| crystal | method | remark | EWF [eV] |
|---|---|---|---|
| interface between crystalline HfW and a-Al$_{2}$O$_{3}$ | ML-DFT-r2SCAN | a learned potential made the glass; this method failed a lab check | 3.83 |
| interface between Hf$_{3}$In and a-Al$_{2}$O$_{3}$ | ML-DFT-r2SCAN | a learned potential made the glass; this method failed a lab check | 3.74 |
| interface between largely disordered NbCr and a-ZrO$_{2}$ | ML-DFT-r2SCAN | a learned potential made the glass; this method failed a lab check | 3.69 |
| interface between crystalline Zr$_{3}$ScC$_{4}$ and a-Al$_{2}$O$_{3}$, interfacial oxygen 4.5 nm⁻² | ML-DFT-r2SCAN | a learned potential made the glass; this method failed a lab check | 3.68 |
| interface between crystalline ZrC and a-Al$_{2}$O$_{3}$ | ML-DFT-r2SCAN | a learned potential made the glass; this method failed a lab check | 4.32 |
| Al3Ca on amorphous ZrO2 with 4.5 O/nm² between them | ML-DFT-r2SCAN | a learned potential made the glass; this method failed a lab check | 3.55 |
| interface between crystalline VAuC$_{2}$ and a-HfO$_{2}$ | ML-DFT-r2SCAN | a learned potential made the glass; this method failed a lab check | 4.53 |
| interface between Pt$_{3}$Sb and a-ZrO$_{2}$ | ML-DFT-r2SCAN | a learned potential made the glass; this method failed a lab check | 4.85 |
| interface between Zr$_{3}$Ga and a-ZrO$_{2}$, interfacial oxygen 4.5 nm⁻² | ML-DFT-r2SCAN | a learned potential made the glass; this method failed a lab check | 3.61 |
| crystalline IrNbN2/a-Al2O3 | ML-DFT-r2SCAN | a learned potential made the glass; this method failed a lab check | 4.70 |
| Rh3Y on amorphous Al2O3 | ML-DFT-r2SCAN | a learned potential made the glass; this method failed a lab check | 4.08 |
| interface between Nb$_{3}$Al and a-Al$_{2}$O$_{3}$, interfacial oxygen 7 nm⁻² | ML-DFT-r2SCAN | a learned potential made the glass; this method failed a lab check | 4.30 |
| crystalline AuTc on amorphous Al2O3 with 2 O/nm² between them | ML-DFT-r2SCAN | a learned potential made the glass; this method failed a lab check | 5.15 |
| interface between crystalline BiRu and a-ZrO$_{2}$ | ML-DFT-r2SCAN | a learned potential made the glass; this method failed a lab check | 4.33 |
| interface between Y$_{3}$Zn and a-HfSiO$_{4}$ | ML-DFT-r2SCAN | a learned potential made the glass; this method failed a lab check | 3.70 |
| interface between TiSc and a-HfO$_{2}$, interfacial oxygen 7 nm⁻² | ML-DFT-r2SCAN | a learned potential made the glass; this method failed a lab check | 3.37 |
| AlCd on amorphous ZrO2 | ML-DFT-r2SCAN | a learned potential made the glass; this method failed a lab check | 3.63 |
| interface between crystalline Zr$_{3}$NbN$_{4}$ and a-SiO$_{2}$ | ML-DFT-r2SCAN | a learned potential made the glass; this method failed a lab check | 3.22 |
| AlLu on amorphous SiO2 | ML-DFT-r2SCAN | a learned potential made the glass; this method failed a lab check | 3.43 |
| Ru3Hf on amorphous Al2O3 with 2 O/nm² between them | ML-DFT-r2SCAN | a learned potential made the glass; this method failed a lab check | 4.39 |
| interface between crystalline IrW and a-HfO$_{2}$ | ML-DFT-r2SCAN | a learned potential made the glass; this method failed a lab check | 4.45 |
| interface between Cr$_{3}$Ir and a-ZrO$_{2}$, interfacial oxygen 2 nm⁻² | ML-DFT-r2SCAN | a learned potential made the glass; this method failed a lab check | 4.30 |
| interface between crystalline AlCa and a-HfO$_{2}$ | ML-DFT-r2SCAN | a learned potential made the glass; this method failed a lab check | 3.27 |
| interface between IrMo and a-ZrO$_{2}$ | ML-DFT-r2SCAN | a learned potential made the glass; this method failed a lab check | 4.33 |